Estimated by a model fitted to DFT

Formula & Symmetry & Case & Functional & Remark & Result \\
\hline
beta-Ga2O3 & - & F-on-O substitution adjacent to a single Ga atom replacing O & estimated HSE06 & shallow levels aren't counted & transition level above valence band (+6/+4) 1.13 eV \\
zinc-blende InP & - & nearest-neighbour configuration of interstitial H and F substituting for P & ML-predicted HSE06 & shallow levels aren't counted & energy of the +3/+1 transition above the valence band top 0.25 eV \\
polar orthorhombic HfO2 & Pca21 & nearest-neighbor pair of a Fe_i interstitial and a N_O substitution & ML-estimated HSE06 & shallow levels aren't counted & transition level for +1/0 relative to the VBM 3.3 eV \\
α-Al2O3 & - & In on Al's site next to Nb on Al's site & estimated HSE06 & shallow levels aren't counted & ε(-2/-3) referenced to the valence band edge 7.98 eV \\
3C-SiC & - & first-neighbour pair formed by the C-on-Si substitution and the Sn_C substitutional defect & ML-predicted HSE06 & shallow levels aren't counted & E(+1/0) − E_VBM 0.97 eV \\
hexagonal La2O3 & - & single Cl interstitial and the Te-on-O substitution side by side & surrogate HSE06 & shallow levels aren't counted & thermodynamic charge transition level (+5/+3) from the valence band 0.99 eV \\
alpha-quartz SiO2 & - & one N atom in an interstitial position directly beside S at a site normally held by O & ML-predicted HSE06 & shallow levels aren't counted & transition level above valence band (0/-1) 4.22 eV \\
bixbyite In2O3 & - & Al_In-N_i pair & ML-predicted HSE06 & shallow levels aren't counted & +1/0 ionization level above the VBM 2.14 eV \\